formula, theory, remark, electron barrier from the first layer into the second [eV]
"AlGaAs (Al fraction 0.1875)/In0.0625Ga0.9375As0.0625P0.9375 heterojunction, strained to GaAs (001)", ML-HSE06 + spin-orbit coupling, this method failed a lab check, -0.02
"InAlAs (In fraction 0.5)/In0.125Al0.3125Ga0.5625As0.1875Sb0.8125 heterojunction, strained to GaSb (001)", ML-HSE06 + spin-orbit coupling, this method failed a lab check, 0.37
"In0.8125Ga0.1875As0.6875P0.3125/In0.5625Al0.4375As0.625P0.375 heterojunction, strained to InP (001)", ML-HSE06 + spin-orbit coupling, this method failed a lab check, 0.58
"In0.875Al0.125P0.9375Sb0.0625/Hg0.5Mg0.5S0.875Se0.125 heterojunction, strained to InP (110)", ML-HSE06 + spin-orbit coupling, this method failed a lab check, -0.41
"GaAsSb (Sb fraction 0.9375)/In0.4375Ga0.5625As0.25Sb0.75 heterojunction, strained to InAs (001)", ML-HSE06 + spin-orbit coupling, this method failed a lab check, -0.28
"GeSn (Sn fraction 0.0625)/SiSn (Sn fraction 0.25) heterojunction, strained to GaAs (110)", ML-HSE06 + spin-orbit coupling, this method failed a lab check, -0.21
"In0.3125Ga0.6875As0.4375P0.125Sb0.4375/InAs heterojunction, strained to AlSb (110)", ML-HSE06 + spin-orbit coupling, this method failed a lab check, -0.26
In0.375Al0.625P/In0.1875Ga0.8125Sb on AlAs0.5625Sb0.4375(001), ML-HSE06 + spin-orbit coupling, this method failed a lab check, 0.22
"InAlSb (In fraction 0.375)/InAlSb (In fraction 0.8125) heterojunction, strained to In0.8125Al0.1875Sb (001)", ML-HSE06 + spin-orbit coupling, this method failed a lab check, -0.44
"GaAsP (P fraction 0.75)/Ge heterojunction, strained to Ge (110)", ML-HSE06 + spin-orbit coupling, this method failed a lab check, -0.17
"Al0.9375Ga0.0625As0.3125P0.6875/In0.4375Al0.5625As0.4375P0.5625 heterojunction, strained to InAs (001)", ML-HSE06 + spin-orbit coupling, this method failed a lab check, 0.28
"ZnSTe (Te fraction 0.3125)/CdSTe (Te fraction 0.1875) heterojunction, strained to GaAs (001)", ML-HSE06 + spin-orbit coupling, this method failed a lab check, -0.86
"InGaAs (In fraction 0.875)/InAlP (In fraction 0.5625) heterojunction, strained to InP (110)", ML-HSE06 + spin-orbit coupling, this method failed a lab check, 0.75
In0.5Al0.5As0.875P0.125/In0.5625Ga0.4375As0.0625P0.9375 on InP(001), ML-HSE06 + spin-orbit coupling, this method failed a lab check, -0.14
"InGaAs (In fraction 0.875)/In0.9375Ga0.0625As0.375P0.625 heterojunction, strained to InP (001)", ML-HSE06 + spin-orbit coupling, this method failed a lab check, 0.28
"SiGe (Ge fraction 0.09375)/Si0.875Ge0.09375Sn0.03125 heterojunction, strained to Ge (110)", ML-HSE06 + spin-orbit coupling, this method failed a lab check, 0.05